Learned estimates of DFT results for materials that may not exist:

ML-r²SCAN predicts that La5Al3Ga3Ni2Sn in P4/mmm has a C12 of 41 GPa. ML-r²SCAN gives intermetallic Hf3ZrCo in Cmmm, no. 65 an Im ε_inter at ħω = 1.25 eV of 31.9. ML-r²SCAN gives intermetallic Hf6CoBi2 in P-62m, no. 189 an atomisation energy per atom including spin-orbit effects of 5.17 eV/atom. ML-r²SCAN predicts that intermetallic NbMn2Pd9 in P4/mmm, no. 123 has a Young's modulus of elasticity of 183 GPa.